Machine-learning estimates, not calculations

Task: estimate the estimated r²SCAN+rVV10 result for the interface between Ba (110) and La2SiO5 (100) (remark: this method failed a lab check: a work of adhesion's change between two substrates).
Answer: separation work 0.8 J m-2